The following values are all machine-learning estimates of the named functional's results, rather than calculations or measurements. Some random noise has been added.

For a vacancy decorated with two C on adjacent substitutional sites in Ge with the Co interstitial attached (remark: all defects neutral), ML-HSE06 gives the stepwise interstitial binding energy as about 3.7 eV.
Our ML-r2SCAN estimate of the interfacial segregation energy (energy at the preferred interface site, taking the semiconductor interior as zero) for the IrGa/Si(111) interface with an interstitial Nb atom (remark: an idealized interface) is about -2.47 eV.
The table lists the ML-r2SCAN minimum segregation energy (interface minus semiconductor interior, at the most favourable site) for a single Co interstitial at the interface of Si(110) with an overlayer of Au2Ga (relaxed from COD 1510410) (remark: an idealized interface) as about -1.2 eV.
For Ge with substitutional Ti sitting right next to the Hf_i defect, the neutral complex binding energy at the ML-HSE06 level of theory is 1.2 eV.
System: germanium with Mo on the Ge sublattice sitting right next to substitutional Sr; functional: ML-HSE06; binding energy (cost of moving the two defects far apart, all species neutral): 1.9 eV.
